This document contains no calculations or measurements, only machine-learned estimates of what each named method would give. Some random noise has been added.

The ML-estimated r²SCAN data give the energy of segregation (dopant at the optimal interface site minus dopant in the semiconductor) for one carbon atom in an interstitial position at the junction of TaPd3 (relaxed from COD 1523443) and Ge(111) (remark: an idealized interface) as about -1.5 eV.
Applied to one lithium atom in an interstitial position at the Si(110) face beneath a layer of ScNi2Ga (remark: an idealized interface), ML-estimated r²SCAN gives the dopant segregation energy (positive if the dopant prefers the semiconductor interior to every interface site) as -0.5 eV.
ML-estimated r²SCAN puts the segregation energy (dopant energy at the best interface site minus that inside the semiconductor) for a-Al2Hf2O7 on Si(100) with antimony substituting for Si at the interface (remark: an idealized interface; a learned potential made the glass) at about -0.6 eV.
Going by ML-estimated r²SCAN, the minimum segregation energy (interface minus semiconductor interior, at the most favourable site) for one gallium atom in place of a host Si atom at the interface between Eu and Si(100) (remark: an idealized interface) should be about -1.6 eV.
As for substitutional magnesium on the Si site at the Si(100) face beneath a layer of TiNi2Ga (relaxed from COD 1522461) (remark: an idealized interface), the bulk-to-interface transfer energy (dopant energy at the best interface site minus that in the semiconductor) with ML-estimated r²SCAN comes out at -2.2 eV.
Density functional theory with ML-estimated r²SCAN puts the segregation energy (minimum dopant energy over interface sites minus its energy within the semiconductor) for substitutional carbon at the Si(100) face beneath a layer of a-Zr0.7La0.3O1.85 (remark: an idealized interface; a learned potential made the glass) at -1.2 eV.
Using ML-estimated r²SCAN, we find that the bulk-to-interface segregation energy for the YSi (CrB type)/Ge(110) interface with an extra cobalt atom between lattice sites (remark: an idealized interface) is -2.50 eV.
Here the segregation energy per dopant atom for substitutional nitrogen at the interface of Si(111) with an overlayer of VIr3 (relaxed from COD 1538096) (remark: an idealized interface) is given by ML-estimated r²SCAN as -2.7 eV.
If you need the bulk-to-interface segregation energy for an interstitial gold atom at the Sr5Ge3 (relaxed from COD 8101451)/Si(110) interface (remark: an idealized interface), ML-estimated r²SCAN gives about -3.46 eV.
Property: segregation energy (minimum dopant energy over interface sites minus its energy within the semiconductor); system: substitutional boron at the interface of Cu3Se2 (relaxed from COD 9009856) on Si(100) (remark: an idealized interface); ML-estimated r²SCAN value: -0.56 eV.
With ML-estimated r²SCAN, the solute segregation energy (energy with the dopant at its preferred interface site less that with it in the semiconductor) for an interface between TiAl2 and Si(111) containing phosphorus at a site normally held by Si (remark: an idealized interface) is -0.6 eV.
Using ML-estimated r²SCAN, we find that the dopant segregation energy for one phosphorus atom in place of a host Si atom at the Si(100) face beneath a layer of a-TiO2 (remark: an idealized interface; a learned potential made the glass) is about -0.5 eV.
The ML-estimated r²SCAN prediction for the dopant segregation energy of phosphorus occupying one Si site at the Si(100) face beneath a layer of a-Sc0.9Al0.1O1.5 (remark: an idealized interface; a learned potential made the glass) is -0.7 eV.
